# Output of a DFT surrogate for materials that may not exist (not first-principles results)

compound	space group	theory	result
orthorhombic W3Ta	Immm, no. 71	ML-DFT (r2SCAN)	orientation-averaged linear expansion coefficient α(300 K) 4.5 10⁻⁶/K
CrFe4SiB2	Pn-3	ML-DFT (r2SCAN)	orientation-averaged linear expansion coefficient α(300 K) 9.1 10⁻⁶/K
YThGe2	Cmcm	ML-r²SCAN, quasi-harmonic to first order	α_V/3 at 300 K (r2SCAN) 10.5 10⁻⁶/K
KZnAs	P63/mmc	ML-DFT (r2SCAN)	orientation-averaged linear expansion coefficient α(300 K) 17.8 10⁻⁶/K
BaCaTb2O2F6	P4mm	ML-r²SCAN, quasi-harmonic to first order	α_V/3 at 300 K (r2SCAN) 16.7 10⁻⁶/K
GaCoS2	Pmn21	ML-r²SCAN, quasi-harmonic to first order	α_V/3 at 300 K (r2SCAN) 8.0 10⁻⁶/K
cubic Nb3TiC4	Pm-3m, no. 221	ML-DFT (r2SCAN)	orientation-averaged linear expansion coefficient α(300 K) 6.3 10⁻⁶/K
orthorhombic Zr2Pd6Si	Imm2, no. 44	ML-r²SCAN, quasi-harmonic to first order	α_V/3 at 300 K (r2SCAN) 11.0 10⁻⁶/K
Cs6K3Cd2Ga3As10	P-1	ML-DFT (r2SCAN)	orientation-averaged linear expansion coefficient α(300 K) 23.9 10⁻⁶/K
rhombohedral Bi16W4LaY7	R-3, no. 148	ML-r²SCAN, quasi-harmonic to first order	α_V/3 at 300 K (r2SCAN) 11.9 10⁻⁶/K
Y3AlN2	P63/mmc	ML-r²SCAN, quasi-harmonic to first order	α_V/3 at 300 K (r2SCAN) 9.2 10⁻⁶/K
cubic TaAlCaBaO6	F-43m, no. 216	ML-r²SCAN, quasi-harmonic to first order	α_V/3 at 300 K (r2SCAN) 9.1 10⁻⁶/K
cubic ZnSr3Se4	P-43m, no. 215	ML-r²SCAN+rVV10	orientation-averaged linear expansion coefficient α(300 K) 6.8 10⁻⁶/K
FePt2N	P4/nmm	ML-r²SCAN, quasi-harmonic to first order	α_V/3 at 300 K (r2SCAN) 9.5 10⁻⁶/K
rhombohedral Sc2GeSe4	R-3m, no. 166	ML-DFT (r2SCAN)	orientation-averaged linear expansion coefficient α(300 K) 17.2 10⁻⁶/K
orthorhombic Ti3C2	Pnma, no. 62	ML-r²SCAN, quasi-harmonic to first order	α_V/3 at 300 K (r2SCAN) 5.8 10⁻⁶/K